The numbers that follow are not calculations or measurements: all are machine-learned estimates of what the specified method would give. Some random noise has been added.

In the estimated hybrid DFT (HSE06) description of the iron interstitial trapped by a vacancy whose nearest neighbours include four P in Si (elemental silicon), the sequential binding energy (energy with which the preformed neutral cluster holds one further neutral interstitial) is 2.7 eV.
The binding energy of the complex (positive means attraction) for neutral defects obtained with estimated hybrid DFT (HSE06) for the complex formed by tantalum in an interstitial position and hafnium in an interstitial position in zinc-blende GeSi (alloy in an ordered configuration) is 1.1 eV.
The estimated hybrid DFT (HSE06) prediction for the binding energy of the complex for neutral pair from neutral constituents (energy cost of separating the pair) of the Sr_Si–H_i center in diamond cubic Si (Fd-3m, no. 227) is about 2.5 eV.
With estimated hybrid DFT (HSE06), the Eb (positive = bound) for neutral pair from neutral constituents for the (Mg_{Si}–Ti_{Si}) defect complex in Si-I is about 1.63 eV.
With exchange and correlation described by estimated hybrid DFT (HSE06), the total binding energy (neutral cluster relative to all its separate neutral parts, positive if bound) for a vacant site bordered by one Mg and two Zn in substitutional positions in diamond-cubic Ge (Fd-3m) is 3.5 eV.
For the binding energy of the complex (neutral pair from neutral constituents, positive = bound) for Al on Si's site next to Ba on Ge's site in zinc-blende SiGe (F-43m, an ordered alloy), the estimated hybrid DFT (HSE06) value is 1.0 eV.
In this work, the binding energy (energy released on pairing) for neutral pair from neutral constituents for the V_Ge–Pt_i complex in diamond-cubic germanium (Fd-3m) at the estimated hybrid DFT (HSE06) level is 3.51 eV.
Note that the estimated hybrid DFT (HSE06) complex binding energy for neutral pair from neutral constituents (energy cost of separating the pair) for Ga on Si's site next to Sn on Si's site in diamond cubic Si (Fd-3m) is 0.6 eV.
For a defect pair of a Pt substitutional and a Hf substitutional in diamond-cubic germanium (Fd-3m), we find the estimated hybrid DFT (HSE06) binding energy (positive if they attract) (between neutral defects) to be 1.6 eV.
Question: For the Al2MgV complex in diamond-cubic Ge (Fd-3m) (remark: all defects neutral), what is the total vacancy-dopant binding energy in estimated hybrid DFT (HSE06)? Answer: about 2.3 eV.
For reference, the estimated hybrid DFT (HSE06) total binding energy (fully separated minus clustered, neutral charge states throughout) for a cluster of two N and one P substituted next to a vacancy in α-Ge is 4.80 eV.
The value we adopt for the estimated hybrid DFT (HSE06) binding energy of the complex for neutral pair from neutral constituents (positive = bound) of Cl on Ge's site next to interstitial Cr in diamond-cubic Ge (Fd-3m) is 2.2 eV.
Applied to a N–B defect pair (Nᵢ–Bᵢ) in zinc blende SiGe (F-43m, ordered mixed crystal), estimated hybrid DFT (HSE06) gives the binding energy (positive if they attract) (between neutral defects) as 3.06 eV.
As for the In_Ge-Hf_i complex in Ge, the binding energy of the complex (neutral defects, positive if bound) with estimated hybrid DFT (HSE06) comes out at 1.35 eV.
The binding energy Eb (neutral defects, positive = bound) that estimated hybrid DFT (HSE06) assigns to the complex formed by a Fe dopant on a Ge site and Mn at an interstitial site in zinc-blende SiGe (#216, an ordered alloy) is about 2.07 eV.
For the total cluster binding energy of a vacant site bordered by three Sb and one Zn in substitutional positions in elemental silicon-I (remark: all defects neutral), estimated hybrid DFT (HSE06) yields 7.0 eV.
